ML-r2SCAN+rVV10 gives C-H-Si-P glass (13 at.% H, 8 at.% Si and 5 at.% P, balance C, 3.075 g/cc) (remark: a learned potential made the glass; the potential biases the coordination) a mean coordination of 4.
ML-r2SCAN gives Ba4MgSc12Al8Fe6 (C2/m) a lowest plasmon of 12 eV.
ML-r2SCAN gives ScCu2Al20 (Fd-3m) a spin polarisation at Fermi level of 1 %.
ML-r2SCAN gives Y4P3O (I4/mmm, #139) a reflectance (650 nm) of 23 %.
ML-r2SCAN+rVV10 gives Ba4Sr2La3Ge3Se12 (P4/nmm, #129) an absorption of a small sphere in water (400 to 700 nm) of 6.0 μm²/μm³.
ML-r2SCAN gives Ba2RhAu (P21/m) a reflectance (450 nm) of 47 %.
ML-r2SCAN+U gives Re4CdO8 (C2/m, #12) a mean field temperature of 93 K.
ML-r2SCAN gives Pr2Hf2O7 (Fd-3m, #227) (at 300 K) a lattice thermal conductivity of 2.2 W/(m K).
ML-r2SCAN+rVV10 predicts that cubic barium zirconate (100) deposited on cubic lanthanum nitride (100) has a shortest distance across of 2.1 Å.
ML-r2SCAN predicts that Th3Ni3Bi4 (R3m, #160) has a states at the Fermi level of 0.26 per eV per atom.
ML-r2SCAN+rVV10 predicts that SbBa (P-3m1) has a resistivity times mean free path along worst axis of 327 ×10⁻¹⁶ Ω m².
ML-r2SCAN+rVV10 predicts that BaLa2CuS4 (Cmcm, #63) has an interband ε2 (0.5 eV) of 6.
ML-r2SCAN predicts that Ca2Th3Cd12Sn6 (P1) has a permittivity at 633 nm (ε1) of -3.
ML-r2SCAN+U gives FrGe2O2F6 (P1, #1) (at 300 K) a lattice thermal diffusivity of 0.5 mm²/s.
ML-r2SCAN+U gives SrBiMn2O6 (I4mm, #107) a wavelength (dip in reflectance) of 522 nm.
ML-r2SCAN+rVV10 predicts that Ag2BeV2Te6 (C2/m, #12) has a magnetisation of 0.16 T.
ML-r2SCAN+rVV10 predicts that monoclinic yttrium orthosilicate (10-1) deposited on tetragonal AgYTe2(101) has an interface dipole of -1.0 eV.
ML-r2SCAN predicts that V4W4Mo3 (C2/m, #12) has a daylight through a 10 nm film of 17 %.
ML-r2SCAN + SOC predicts that BaSn3Te4 (Cmmm, #65) has a valence spin splitting coefficient α of 0.000 eV Å.
ML-r2SCAN+rVV10 with HSE06 band edges gives a monoclinic molybdenum dioxide (010)/zinc-blende aluminum antimonide (100) Schottky contact, coincidence cell 2 (remark: this method failed a lab check) a hole barrier of 0.3 eV.
ML-r2SCAN gives Fe3TeS3Cl (R3m) (at 300 K) a lattice thermal conductivity in 100 nm grains of 2.6 W/(m K).
ML-r2SCAN gives Sr2ScGa3S8 (Cmc21, #36) (at 300 K) a frequency below which heat is carried (90%) of 133 cm-1.
ML-r2SCAN predicts that LaNi3Sr2 (P6/mmm, #191) has a permittivity at 633 nm (ε2) of 16.
ML-r2SCAN gives Y4Sc5Al7Sb2Rh8 (Cmmm) an elastic constant (C11) of 185 GPa.